| Formula | Space group | Theory | Result |
|---|---|---|---|
| trigonal CaMg2Bi2 (10-11)/orthorhombic BiInO3 (010) junction | - | ML-r2SCAN+rVV10 | interfacial dipole shift -0.3 eV |
| Ca4TiSn3Se8O4 | P-1 | ML-r²SCAN | vibrational free energy at 200 K 12 meV/atom |